ML estimates

At the ML-r2SCAN+rVV10 with HSE06 band edges level, Nb (110) on top of YAlO3 (001) (orthorhombic perovskite structure) shows an n-type Schottky barrier of 2.8 eV.

According to ML-r2SCAN+rVV10 with HSE06 band edges, CuAu(101) on CaTiO3(001) (orthorhombic perovskite structure) has an n-type Schottky barrier of 0.5 eV.